Approximate values: calculated results with some random noise added.

We report the approximate r²SCAN formation energy ΔEf per vacancy for V_Cu-mediated Mn_Cu diffusion in copper (#225, fcc) as 1.46 eV.
The approximate r²SCAN data give the formation energy ΔEf per vacancy for V_Pt-mediated Al_Pt diffusion in platinum (#225, fcc) as about 0.36 eV.
Evaluating the formation energy ΔEf per vacancy for Pd migration by the vacancy mechanism in Ir (Fm-3m, fcc, on Ir's site, paired with a vacancy of Ir) with approximate r²SCAN gives 1.8 eV.
Based on approximate r²SCAN, the formation energy ΔEf per vacancy for V_Nb-mediated Co_Nb diffusion in niobium (#229, bcc) is estimated at 2.46 eV.
Within the approximate r²SCAN approximation, the formation energy ΔEf per vacancy for vanadium migration by the vacancy mechanism in Ta (Im-3m, bcc, on Ta's site, paired with a vacancy of Ta) takes the value about 2.7 eV.
Going by approximate r²SCAN, the formation energy ΔEf per vacancy for V_Ti-mediated Zn_Ti diffusion in titanium (#194, hcp) should be about 2.45 eV.
The approximate r²SCAN functional places the formation energy ΔEf per vacancy for V_Rh-mediated Ti_Rh diffusion in rhodium (#225, fcc) at 1.52 eV.
Our approximate r²SCAN estimate of the formation energy ΔEf per vacancy for V_Nb-mediated Re_Nb diffusion in niobium (#229, bcc) is about 2.92 eV.
Going by approximate r²SCAN, the formation energy ΔEf per vacancy for V_Rh-mediated Ga_Rh diffusion in rhodium (#225, fcc) should be about 1.7 eV.
In the case of V_Ta-mediated Re_Ta diffusion in tantalum (#229, bcc), the formation energy ΔEf per vacancy from approximate r²SCAN is about 3.28 eV.
For reference, the approximate r²SCAN formation energy ΔEf per vacancy for V_Ir-mediated Mo_Ir diffusion in iridium (#225, fcc) is about 1.61 eV.
Approximate r²SCAN | V_Mo-mediated Cr_Mo diffusion in molybdenum (#229, bcc) | formation energy ΔEf per vacancy | about 3.3 eV
Within the approximate r²SCAN approximation, the formation energy ΔEf per vacancy for V_Nb-mediated Ta_Nb diffusion in niobium (#229, bcc) takes the value 2.8 eV.
Property: formation energy ΔEf per vacancy; system: Pt migration by the vacancy mechanism in Ir (Fm-3m, fcc, on Ir's site, paired with a vacancy of Ir); approximate r²SCAN value: about 1.77 eV.
